Surrogate-model predictions

polar orthorhombic hafnium dioxide in Pca2₁, Y on the Hf site next to a Cr interstitial defect (Y_Hf–Crᵢ) by ML-predicted hybrid DFT (HSE06) => binding energy E_b (Fermi level in the middle of the gap, > 0 is attractive) 0.54 eV
monoclinic gallia, C on the O site next to Fe on the Ga site (C_O–Fe_Ga) by estimated hybrid DFT (HSE06) => binding energy E_b (C_O••• + Fe_Ga× ⇌ (C_O-Fe_Ga)•••, > 0 is attractive) 0.77 eV
diamond cubic elemental silicon, substitutional Cr impurity next to a substitutional Pd impurity (Cr_Si–Pd_Si) by ML-predicted hybrid DFT (HSE06) => binding energy E_b (Cr_Si× + Pd_Si′ ⇌ (Cr_Si-Pd_Si)′, > 0 is attractive) 0.91 eV
α-Al2O3 in R-3c, Ca on Al's site next to Lu on Al's site by ML-hybrid DFT (HSE06) => binding energy E_b (neutral defects, > 0 is attractive) 0.28 eV